Estimates, from a fitted model

ML-estimated heat conductivity [W m⁻¹ K⁻¹]:
MgS₂O₄ is 3.4
MgGeP₂ is 21
Eu0.2Cd0.8S is 2.1
LiY(SO4)2 is 3.0
Bi₀.₀₀₂S₀.₀₀₃In₀.₉₉₉Sb₀.₉₉₉ is 10
Rb₄Li₂HfFeF₁₂ is 1.3
Tl2IrF6 is 1.1
Ba₀.₂₅Ca₀.₇₅CO₃ is 1.4
O₇SbHo₃ is 1.7
CuCo₀.₁Sn₁.₉S₄ is 1.3
BaK₂SiSe₄ is 0.9
Fe₁.₈₆Mg₀.₁₄SiO₄ is 2.9
V₂PdS₆ [C2/m] is 12
TaB₁.₆₂Mg₀.₃ is 48
Sm₂Hf₂O₇ is 2.0
RbBi(WO₄)₂ [I4₁/a] is 1.3
CoCd₃ is 19
Zn₀.₇Be₀.₃Se [F-43m] is 5.8
CoTa3Se6 is 2.2
CsMgMn [P4/nmm] is 2.3
RbMg₄Sb₃ is 2.0
CaCe₂CdS₅ [I4/mcm] is 1.2
CsO₇ is 1.0
Ag₂CS₃ [P2₁/m] is 0.48